Machine-learning estimates for possibly hypothetical materials.

compound; symmetry; case; functional; remark; result
Li9Fe7NiSb2O20; No. 166; 300 K; ML-r²SCAN+U; -; monoisotopic lattice thermal conductivity 4.9 W/m-K
LiF (lithium fluoride); No. 186; (10-10) face; ML-r²SCAN; -; γ_surf 0.54 J/m²
RbIO3 (rubidium iodate); No. 161; (02-21) face; ML-r²SCAN; -; γ_surf 0.30 J/m²
amorphous (Al2O3)0.393(HfO2)0.571(Ga2O3)0.036; -; -; ML-r²SCAN+rVV10; a learned potential made the glass; elastic modulus 153 GPa